# Learned estimates of DFT results for possibly hypothetical materials

We ran ML-r2SCAN with HSE06 band edges on Al on Zn's site in ZnSn2O5 in Cmcm (remark: further charges may be stable) and found that its (0/+1) CTL above the VBM is 2.72 eV.
We ran ML-HSE on Sr-site vanadium in Zn2SrBaO2Se2 in P3m1, No. 156 (remark: further charges may be stable) and found that its (0/+1) CTL above the VBM is 2.05 eV.
We ran ML-DD-RSH-CAM on B_O in LuLaO3 in R3m, No. 160 (remark: further charges may be stable) and found that its (0/+1) CTL above the VBM is 4.03 eV.
We ran ML-r2SCAN with HSE06 band edges on Si_Na in SnMgNa2Se4 in I-42m, No. 121 (remark: further charges may be stable) and found that its (0/+1) CTL above the VBM is 1.96 eV.
When Mg_Cu in Al2GaCu3Se6 in C2, No. 5 is calculated with ML-HSE (remark: further charges may be stable), the (0/+1) CTL above the VBM is 1.88 eV.
We ran ML-HSE on Al_Mg in MgTi2O10Nb2 in P1, No. 1 (remark: further charges may be stable) and found that its (0/+1) CTL above the VBM is 3.88 eV.
When P vacancy in CdGeP2 in I-42d is calculated with ML-HSE (remark: further charges may be stable), the (0/+1) CTL above the VBM is 0.49 eV.
We ran ML-r2SCAN with HSE06 band edges on La_Ca in MoZnCa2O6 in Fm-3m, No. 225 (remark: further charges may be stable) and found that its (0/+1) CTL above the VBM is 2.99 eV.
We ran ML-HSE on As_Ge in Ca6GeO8 in Fm-3m, No. 225 (remark: further charges may be stable) and found that its (0/+1) CTL above the VBM is 3.81 eV.
We ran ML-HSE on interstitial Al in Al4C3 in R-3m (remark: further charges may be stable) and found that its (0/+1) CTL above the VBM is 2.19 eV.
We ran ML-r2SCAN with HSE06 band edges on O_P in AlSiP3 in Pnma, No. 62 (remark: further charges may be stable) and found that its (0/+1) CTL above the VBM is 0.77 eV.
When N_O in melilite-type MgBa2Ge2O7 is calculated with ML-DD-RSH-CAM (remark: further charges may be stable), the (0/+1) CTL above the VBM is 2.33 eV.
When In on Cd's site in CdS in F-43m is calculated with ML-DD-RSH-CAM (remark: further charges may be stable), the (0/+1) CTL above the VBM is 2.71 eV.
When Si_P in AlGeP in P3m1, No. 156 is calculated with ML-HSE (remark: further charges may be stable), the (0/+1) CTL above the VBM is 0.01 eV.
We ran ML-r2SCAN+rVV10 with HSE06 band edges on Sn_Bi in BiOCl in P4/nmm, No. 129 (remark: further charges may be stable) and found that its (0/+1) CTL above the VBM is 1.91 eV.
When Zr_Bi in Sn2InBi3Se8 in C2/m, No. 12 is calculated with ML-HSE (remark: further charges may be stable), the (0/+1) CTL above the VBM is 0.63 eV.
When I on Se's site in YSeF in P21/m is calculated with ML-HSE (remark: further charges may be stable), the (0/+1) CTL above the VBM is 3.02 eV.
When Mo_La in MoLaN3 in C2/c, No. 15 is calculated with ML-HSE (remark: further charges may be stable), the (0/+1) CTL above the VBM is 2.06 eV.
When Si_B in InBO3 in R-3c, No. 167 is calculated with ML-DD-RSH-CAM (remark: further charges may be stable), the (0/+1) CTL above the VBM is 5.85 eV.
We ran ML-DD-RSH-CAM on Ag_i in AgTmO2 in P2_12_12_1, No. 19 (remark: further charges may be stable; 4f levels left out) and found that its (0/+1) CTL above the VBM is 3.46 eV.
When Se on As's site in MgAs4 in P41212 is calculated with ML-r2SCAN with HSE06 band edges (remark: further charges may be stable), the (0/+1) CTL above the VBM is 1.09 eV.
When Zr_La in TaMgLaSrO6 in Pc, No. 7 is calculated with ML-r2SCAN with HSE06 band edges (remark: further charges may be stable), the (0/+1) CTL above the VBM is 4.80 eV.
We ran ML-r2SCAN with HSE06 band edges on Ge vacancy in Sc2GeO5 in Cmcm (remark: further charges may be stable) and found that its (0/+1) CTL above the VBM is 1.49 eV.
When In_i in GaIn3Rb2Cs6Te4As4 in P-4, No. 81 is calculated with ML-r2SCAN+rVV10 with HSE06 band edges (remark: further charges may be stable), the (0/+1) CTL above the VBM is 1.54 eV.